Pt/AlGaN2(0001) Schottky junction by ML-r²SCAN with HSE06 band edges (remark: this method failed a lab check) -> electron barrier height 2.54 eV
crystalline AlTaC2 on amorphous ZrO2 by ML-r²SCAN (remark: a learned potential made the glass) -> unrelaxed work of adhesion 2.14 J m⁻²
rhombohedral Pt9Ag17Al (R3m) by ML-r²SCAN -> plasma frequency ω_p 5.05 eV
tetragonal Ba3SiO5(112)/orthorhombic K2PtS2(011) stack by ML-r²SCAN+rVV10 (remark: this method failed a lab check) -> work per unit area to separate the interface into two free surfaces 0.76 J m⁻²
a-AlWZrP (atomic ratio Al:W:Zr:P = 40:27:16:17) by ML-r²SCAN (remark: a learned potential made the glass) -> per-atom formation energy -0.25 eV per atom
trigonal AgCo5O8 (P3) by ML-r²SCAN+U -> formation energy from the elements -1.07 eV per atom
hexagonal Rh3Ir2As3 (P63/mcm) by ML-r²SCAN -> B_0 213 GPa
amorphous Al41Sr25Hf23Ti11 oxide by ML-r²SCAN+rVV10 (remark: a learned potential made the glass) -> elastic modulus 100 GPa
monoclinic C4H11NO3S (P21/c), temperature: 300 by ML-r²SCAN -> directionally averaged lattice thermal conductivity κ_l at 300 K for a monoisotopic composition (Peierls–Boltzmann equation, r2SCAN) 1.48 W/(m·K)
orthorhombic WPdIn(101) slab (Pnma) by an ML model of the study of adsorption in HSE06 (starting from r²SCAN's structures) -> hybrid-DFT (HSE06) adsorption energy for *S -1.86 eV
cubic Nb(100)/trigonal PtTe2(0001) stack by ML-r²SCAN+rVV10 (remark: this method failed a lab check) -> work per unit area to separate the interface into two free surfaces 2.34 J m⁻²
Hf3Cr3Te4S8 (P-3) by ML-r²SCAN -> shear modulus of elasticity 15.6 GPa
orthorhombic ZrZnSi(001) slab (Pnma) by ML-r²SCAN -> E_ads(O) from r2SCAN -1.43 eV
Ca4SnAs (P4/mmm) by ML-PBEsol -> predicted energy gap 0.00 eV
amorphous Ta52Y48 oxynitride with 60% N by ML-r²SCAN+rVV10 (remark: a learned potential made the glass) -> dens. 7.41 g/cm3
bilayer FeO(OH) by ML-r²SCAN+rVV10 (remark: this method failed a lab check) -> energy per unit area required to separate the layers 0.912 J m⁻²